Machine-learning estimates, not calculations

AlN, iron at the aluminum position paired with carbon at the aluminum position
functional: ML-HSE06
remark: shallow levels aren't counted
(-3/-4) thermodynamic transition level above the valence band edge: 5.4 eV

cubic diamond (C), potassium in an interstitial position paired with substitutional magnesium
functional: surrogate HSE06
remark: shallow levels aren't counted
(0/-1) thermodynamic transition level above the valence band edge: 2.42 eV

HfO₂ (Pca2₁), native hafnium interstitial paired with yttrium at the hafnium position
functional: ML-predicted HSE06
E_bind ((Y_Hf–Hfᵢ)⁻² from Y_Hf⁻¹ + Hfᵢ⁻¹, positive = bound): 0.21 eV

fluorite-type CaF₂ (Fm-3m), Teᵢ migration, charge state +2
functional: surrogate r2SCAN
migration barrier: 1.68 eV

ordered Hf₀.₅Zr₀.₅O₂ (Pc), tantalum at the hafnium position paired with cadmium at the zirconium position, ordered alloy
functional: ML-HSE06
E_bind ((Cd_Zr–Ta_Hf)⁻² from Cd_Zr⁻² + Ta_Hf⁰, positive = bound): 0.19 eV

4H-SiC (P63mc), Ba on Si's site next to Mg on Si's site
functional: ML-HSE06
E_bind ((Ba_Si–Mg_Si)⁻³ from Ba_Si⁻¹ + Mg_Si⁻², positive = bound): -0.19 eV

rutile SnO2 (P42/mnm), Al on Sn's site next to La on Sn's site
functional: ML-HSE06
remark: shallow levels aren't counted
(-1/-2) thermodynamic transition level above the valence band edge: 1.65 eV

2H-MoS2 (P63/mmc), Ge on Mo's site next to Sc on Mo's site
functional: estimated HSE06
E_bind (neutral defects, positive = bound): 0.21 eV

wurtzite GaN (P63mc), S on N's site next to Sr on Ga's site
functional: estimated HSE06
remark: shallow levels aren't counted
(+1/0) thermodynamic transition level above the valence band edge: 0.39 eV

GaP, magnesium at the gallium position paired with carbon at the gallium position
functional: estimated HSE06
E_bind ((C_Ga–Mg_Ga)⁻² from C_Ga⁻¹ + Mg_Ga⁻¹, positive = bound): 0.02 eV

α-Al2O3 (R-3c), Be on Al's site next to C on O's site
functional: surrogate HSE06
E_bind ((Be_Al–C_O)⁺⁵ from Be_Al⁻¹ + C_O⁺⁶, positive = bound): 4.5 eV

rutile TiO₂ (P4₂/mnm), Gaᵢ migration, charge state +1
functional: ML-r2SCAN
migration barrier: 0.8 eV